Formula  Symmetry  Case  Functional  Remark  Result
Os(0001)/CaTiO3(001) interface  -  -  ML-r2SCAN+rVV10  this method failed a lab check  W_sep 1.3 J m-2
melt-quenched amorphous hafnium magnesium aluminum oxynitride (Mg/(Hf+Mg+Al) = 0.32, Al/(Hf+Mg+Al) = 0.07, N/(N+O) = 0.48)  -  -  ML-r2SCAN+rVV10  a learned potential made the glass  gravimetric density 7.8 g/cm3
interface between Y2Au and ZnO(10-10)  -  -  ML-r2SCAN with HSE06 band edges  this method failed a lab check  n-type Schottky barrier -0.2 eV
C12H25NO5  P1  (1-31) surface, from the bulk band edges  ML-HSE  -  ionization potential 6.6 eV
a-W0.73Ti0.11Si0.16  -  -  ML-r²SCAN  a learned potential made the glass; the modulus is about 15% above a fully relaxed glass's  tensile modulus 219 GPa
bilayer Sb2AsSe2  -  -  ML-r2SCAN+rVV10  this method failed a lab check  work of separation W_sep 0.37 J m-2
Tl5TcNiAu  #160  -  ML-r²SCAN  -  bulk resistivity at room temperature 80 μΩ-cm
LaCa2Th4N7  P63/mmc  (0001) surface  ML-r²SCAN  -  E_vac − EF 3.0 eV